Predictions of a model fitted to DFT for materials that may not exist (not first-principles results).

With ML-r²SCAN, we obtain for orthorhombic Ag3Au3Cu2 (space group Immm) an estimated band gap of 0.00 eV.
With ML-r²SCAN, we obtain for rhombohedral Co2GaGe4Zn4 (space group R-3m) an estimated band gap of 0.00 eV.